Estimated by a model fitted to DFT

Calculations on the B interstitial in charge state +3 in C in Fd-3m (diamond-cubic) with estimated r2SCAN yield a migration enthalpy of 1.26 eV.
Calculations on the B_Sc-P_Sc complex in cubic Sc2O3 in Ia-3 with surrogate HSE06 yield an energy gain upon B_Sc(0) + P_Sc(0) → B_Sc–P_Sc(0) of 1.17 eV.
With ML-HSE06, we obtain for a complex of Na on the Mo site and a F interstitial in 2H-MoS2 in P63/mmc a stabilization energy of the pair in Na_Mo(-1) + F_i(-1) → Na_Mo–F_i(-2) of 0.71 eV.
With ML-predicted r2SCAN, we obtain for the +1 state of diffusing Mn interstitials in InP in F-43m (zinc-blende) an activation energy for migration of 0.91 eV.
Calculations on the As_N-C_i complex in 2H-AlN with ML-HSE06 yield an energy released by the reaction As_N(0) + C_i(+2) → As_N–C_i(+2) of 1.25 eV.
With ML-HSE06, we obtain for the Ta_Hf substitutional defect and S at a site normally held by O side by side in HfO2 in Pca21 a complex binding energy with E_F at mid-gap of 0.37 eV.
With ML-predicted HSE06, we obtain for a N_i interstitial beside gallium substituting for carbon in 4H-SiC in P63mc a binding energy of the pair in charge state 0 of 1.21 eV.
With ML-estimated HSE06, we obtain for the nearest-neighbour configuration of a single Sr atom replacing B and Si on the B sublattice in h-BN a Fermi-level-dependent binding energy at the valence band's top of 0.2 eV.
With ML-HSE06, we obtain for one W atom in place of a host Al atom with a single Mo atom replacing Al as its nearest neighbour in sapphire (Al2O3) (remark: shallow levels aren't counted) a +6/+5 level relative to the VBM of 0.72 eV.
Calculations on the 1NN complex of an interstitial F atom with substitutional Na on the Si site in low quartz (SiO2) with ML-estimated HSE06 (remark: shallow levels aren't counted) yield a ε(0/-1) measured down from the conduction band edge of 5.41 eV.
Calculations on the +6 state of the Te interstitial in GeO2 in P3121 (α-quartz) with ML-estimated r2SCAN yield a diffusion barrier of 2.27 eV.
With surrogate HSE06, we obtain for Au on Si's site next to interstitial Be in diamond cubic Si in Fd-3m a charge-conserving binding energy for Au_Si(-1) + Be_i(0) → Au_Si–Be_i(-1) of 1.24 eV.